Estimates, from a fitted model

Each compound, then its ML-estimated band-gap energy [electron volts]
RbSr3Be3B3O9F4: 7.01
RbCd4In5Te12: 1.37
SrHf0.69Ti0.31O3: 3.77
rhombohedral K0.02Rb0.98NdSe2 (R-3m, rhombohedral): 2.95
CsAgI2: 3.51
Ba2GaSbO6: 2.98
Cs2HgSnTe4: 1.11
P0.6As0.4RuS: 1.14
ZnAlSiH: 1.21
Tl2Si1.6SnAs0.4S6: 2.12
GaCu3AgTe4: 0.81
Ga0.92Si0.08P: 2.12
Sn0.59Ca0.41Te: 0.84
Mn2Si0.95Sn0.05Se4: 2.14
AgO3: 1.75
KLi3(H2N)4: 3.92